Estimates, from a fitted model

# ML-estimated band gap E_g [eV]; ML-estimated thermal conductivity κ [W/(m K)]; ML-estimated volume per atom [Å³ per atom]; ML-estimated enthalpy of formation ΔH_f [eV per atom]; ML-estimated dielectric constant
Zn0.95Be0.05Te: 2.40, 6.9, 28, -0.59, 10.1
Fm-3m Pb0.99Ba0.01F2: 5.83, 1.25, 17.7, -2.38, 32.1
P-43m Cu3SnLiTe4: 0.75, 2.10, 26, -0.35, 11.5
FeGaRb2S4: 1.83, 1.82, 27, -1.15, 8.6
C0.9B0.1: 3.69, 243, 6.6, 0.06, 6.4
R-3m NaFeS0.6O1.4: 1.55, 4.38, 15.3, -1.52, 10.6
NbAs3Se3I8: 1.26, 0.57, 34, -0.30, 12.2
Rb4Mn2GeBr10: 3.01, 0.481, 33, -1.51, 9.3